Surrogate-model predictions

Within estimated HSE06, a complex of the Zn-on-Si substitution and the N_C substitutional defect at nearest-neighbour separation in 4H-SiC is found to have a binding energy with the Fermi level at the conduction band's bottom of 1.81 eV. Within estimated HSE06, a nearest-neighbor pair of a Na interstitial and substitutional Cl on the As sublattice in zinc-blende AlAs [F-43m] is found to have a complex binding energy, Cl_As(0) + Na_i(+1) + 2 e⁻ → Cl_As–Na_i(-1) of 0.53 eV. Substitutional Zr on the Ga site as a nearest neighbour of Te substituting for O in beta-Ga2O3 [C2/m] was studied in estimated HSE06, where its reaction energy gain for Te_O(0) + Zr_Ga(+1) → Te_O–Zr_Ga(+1) equals -0.23 eV. The As_O substitutional defect next to N on the O sublattice in wurtzite ZnO was studied in ML-predicted HSE06, where its neutral complex dissociation energy equals 1 eV. W on Si's site next to interstitial Li in zircon, ZrSiO4 was studied in surrogate HSE06, where its energy lowering upon pairing, W_Si(+2) + Li_i(+1) → W_Si–Li_i(+3) equals -0.51 eV. Re substituting for Mo and one Zr atom in place of a host Mo atom side by side in 2H-MoS2 [P63/mmc] was studied in ML-HSE06, where its complex binding energy with E_F at the conduction band's bottom equals 0.38 eV. The N_O-Sb_Mg pair in MgO [Fm-3m] was studied in estimated HSE06, where its binding energy at E_F = mid-gap equals 2.23 eV. The Hf_Si substitutional defect in the first coordination shell of C at a site normally held by O in zircon-type HfSiO4 was studied in estimated HSE06, where its binding energy associated with C_O(+6) + Hf_Si(0) → C_O–Hf_Si(+6) equals 1.34 eV.